Learned estimates of DFT results for known or invented materials (not calculations)

ML-r²SCAN gives trigonal Zn2SrBaSi2 (space group No. 164) a σ_abs/V for a small spherical nanoparticle in water at λ = 700–1350 nm of 4.15 μm²/μm³.

ML-r²SCAN predicts that tetragonal Rh8Ni3Ta (space group No. 123) has a σ_abs/V for a small spherical nanoparticle in water at λ = 700–1350 nm of 2.39 μm²/μm³.

ML-r²SCAN predicts that tetragonal Ag3Fe3Y2 (space group No. 111) has a σ_abs/V for a small spherical nanoparticle in water at λ = 700–1350 nm of 5.65 μm²/μm³.

ML-r²SCAN predicts that ScMg2GeP (space group Pmma) has a σ_abs/V for a small spherical nanoparticle in water at λ = 700–1350 nm of 2.89 μm²/μm³.

ML-r²SCAN predicts that orthorhombic GaZn2MgCa (space group No. 44) has a σ_abs/V for a small spherical nanoparticle in water at λ = 700–1350 nm of 6.35 μm²/μm³.

ML-r²SCAN predicts that monoclinic Au6MgY (space group No. 12) has a σ_abs/V for a small spherical nanoparticle in water at λ = 700–1350 nm of 3.35 μm²/μm³.

ML-r²SCAN gives monoclinic Sc2PdIrLa (space group No. 11) a σ_abs/V for a small spherical nanoparticle in water at λ = 700–1350 nm of 6.27 μm²/μm³.

ML-r²SCAN predicts that tetragonal AgPd2Sr5 (space group No. 140) has a σ_abs/V for a small spherical nanoparticle in water at λ = 700–1350 nm of 7.36 μm²/μm³.

ML-r²SCAN+rVV10 gives monoclinic Zn2LaY4Se (space group No. 10) a σ_abs/V for a small spherical nanoparticle in water at λ = 700–1350 nm of 6.64 μm²/μm³.

ML-r²SCAN gives trigonal ZnAu8La3 (space group No. 156) a σ_abs/V for a small spherical nanoparticle in water at λ = 700–1350 nm of 4.77 μm²/μm³.

ML-r²SCAN gives tetragonal In4Ga3Ba (space group No. 123) a σ_abs/V for a small spherical nanoparticle in water at λ = 700–1350 nm of 3.92 μm²/μm³.

ML-r²SCAN predicts that Sr4Mn2CoN6 (space group P-3) has a σ_abs/V for a small spherical nanoparticle in water at λ = 700–1350 nm of 5.87 μm²/μm³.